Surrogate-model predictions

AlN(10-10) on a BaPbO₃(110) substrate was studied in ML-predicted r2SCAN+rVV10, where its work of separation equals 2.13 J/m².
Within ML-predicted r2SCAN+rVV10, a La(111) coating on TaN-terminated ε-TaN-structured TaN(11−21) (remark: this method has passed no lab check, and failed one on pairs that react) is found to have a work of separation of 2.78 J/m².
Within ML-predicted r2SCAN+rVV10, a Zr(0001) coating on LaScO₃(010) (remark: this method failed a lab check: a work of adhesion's change between two substrates) is found to have a work of separation of 2.16 J/m².
Within ML-predicted r2SCAN+rVV10, CuSe₂(010) on a WC(10-10) substrate is found to have a work of separation of 1.4 J/m².
Fe(110) on HfO2(110) (polar orthorhombic hafnia structure) was studied in ML-predicted r2SCAN+rVV10 (remark: this method failed a lab check: a work of adhesion's change between two substrates), where its work of separation equals 2.2 J/m².
Within ML-predicted r2SCAN+rVV10, NiAl(110) on a CuAlSe₂(103) substrate (remark: this method failed a lab check: work of separation) is found to have a work of separation of 1.21 J/m².
ZrMo₂(100) on a ScPt₃(110) substrate was studied in ML-predicted r2SCAN+rVV10, where its work of separation equals 5.36 J/m².
Within ML-predicted r2SCAN+rVV10, Fm-3m Au(110) on P-62m Pd2Si(10-10) is found to have a work of separation of 2.64 J/m².
Within ML-predicted r2SCAN+rVV10, P-3m1 Mg3Sb2(0001) on I-42m Cu2WS4(001) is found to have a work of separation of 0.56 J/m².
Within ML-predicted r2SCAN+rVV10, KAuO₂(001) on a RbHoS₂(0001) substrate is found to have a work of separation of 0.44 J/m².
Within ML-predicted r2SCAN+rVV10, Fm-3m ScS(100) on Pnma LaAsTe(001) (remark: this method failed a lab check: work of separation) is found to have a work of separation of 0.83 J/m².
Within ML-predicted r2SCAN+rVV10, VB₂(10-12) on a La₂O₂Te(103) substrate (remark: this method failed a lab check: work of separation) is found to have a work of separation of 1.57 J/m².
Within ML-predicted r2SCAN+rVV10, NdHg(111) on a CaGa₄O₇(100) substrate (remark: this method failed a lab check: work of separation) is found to have a work of separation of 2.66 J/m².
Within ML-predicted r2SCAN+rVV10, In(101) on a Hf(10-11) substrate is found to have a work of separation of 2.89 J/m².
Ti₂AlN(0001) on a ZrSi₂(001) substrate was studied in ML-predicted r2SCAN+rVV10, where its work of separation equals 3.82 J/m².
Ti₂C(111) on a RbCaF₃(100) substrate was studied in ML-predicted r2SCAN+rVV10 (remark: this method failed a lab check: work of separation), where its work of separation equals 0.9 J/m².
Within ML-predicted r2SCAN+rVV10, LaMg₂(110) on a ZrW₂(110) substrate is found to have a work of separation of 3.18 J/m².
Within ML-predicted r2SCAN+rVV10, Fe₃O₄(100) on a VTc(110) substrate is found to have a work of separation of 2.77 J/m².
Within ML-predicted r2SCAN+rVV10, a TiN(001) coating on B-terminated TaB₂(0001) (remark: this method has passed no lab check, and failed one on pairs that react) is found to have a work of separation of 1.99 J/m².
Bi₂GeTe₄(0001) on a NaF(100) substrate was studied in ML-predicted r2SCAN+rVV10, where its work of separation equals 0.2 J/m².
Ru(10-10) on a ZnGa₂O₄(100) substrate was studied in ML-predicted r2SCAN+rVV10 (remark: this method failed a lab check: work of separation), where its work of separation equals 2.18 J/m².
HfTe₃(001) on a MnAs(10-10) substrate was studied in ML-predicted r2SCAN+rVV10, where its work of separation equals 0.65 J/m².
Within ML-predicted r2SCAN+rVV10, Fe₂O₃(0001) on a SrCl₂(111) substrate is found to have a work of separation of 0.84 J/m².
Within ML-predicted r2SCAN+rVV10, a CoAl(110) coating on LiYF₄(112) (remark: this method failed a lab check: a work of adhesion's change between two substrates) is found to have a work of separation of 0.54 J/m².
Within ML-predicted r2SCAN+rVV10, a Pd(111) coating on rutile-structured GeO₂(110) (remark: this method failed a lab check: a work of adhesion's change between two substrates) is found to have a work of separation of 1.09 J/m².
PtSb(10-10) on an AuSn(10-11) substrate was studied in ML-predicted r2SCAN+rVV10, where its work of separation equals 1.25 J/m².
Within ML-predicted r2SCAN+rVV10, P-6m2 MoP(10-10) on P42/mnm SnO2(100) (remark: this method failed a lab check: work of separation) is found to have a work of separation of 1.09 J/m².
Fe₃Al(100) on a CuInS₂(110) substrate was studied in ML-predicted r2SCAN+rVV10 (remark: this method failed a lab check: work of separation), where its work of separation equals 2.33 J/m².
Within ML-predicted r2SCAN+rVV10, MoSi₂(001) on a NbIr₃(100) substrate is found to have a work of separation of 5.28 J/m².
Within ML-predicted r2SCAN+rVV10, Fm-3m Rh2P(110) on P42/mnm Ti2N(210) is found to have a work of separation of 3.73 J/m².
Within ML-predicted r2SCAN+rVV10, Ba₂ZrO₄(001) on a KNdS₂(0001) substrate is found to have a work of separation of 0.32 J/m².
NiGe(101) on a Sm₂O₂Te(101) substrate was studied in ML-predicted r2SCAN+rVV10 (remark: this method failed a lab check: work of separation), where its work of separation equals 1.12 J/m².